Properties predicted by machine learning for materials that may not exist (not calculations).

When Mg2TiO4 (magnesium orthotitanate) (Imma, orthorhombic) is calculated with ML-DFT (r2SCAN), the high-frequency dielectric constant is 3.90. When orthorhombic PtGe2(010) on hexagonal CdS(10-10) is calculated with ML-r2SCAN+rVV10 (remark: this method failed a lab check), the separation work is 0.92 J m-2. We ran ML-DFT (r2SCAN) on amorphous Si88In12 oxynitride with 48% N (remark: a learned potential made the glass) and found that its DC dielectric constant is 7.5. We ran ML-r2SCAN+rVV10 on trigonal BaMg2Sb2(10-11) on rhombohedral B(11-20), fit 2 (remark: this method failed a lab check) and found that its separation work is 1.50 J m-2. We ran ML-DFT (r2SCAN) on the calcium–tantalum anti-site defect pair in Ca2Ta2O7 (calcium pyrotantalate) (Cmc21, orthorhombic) (charge: 0) and found that its formation energy of a pair of neighbouring anti-site defects is 2.65 eV. We ran ML-DFT (r2SCAN) on LaY2Cu3Pd7 (P-1) and found that its G-modulus is 42.4 GPa. When TaTc/a-SiO2 is calculated with ML-DFT (r2SCAN) (remark: a learned potential made the glass), the work of separation with slabs frozen at the interface geometry is 2.04 J m-2. When Sc2CoNi (Fm-3m, cubic) is calculated with ML-DFT (r2SCAN), the incompressibility is 108 GPa.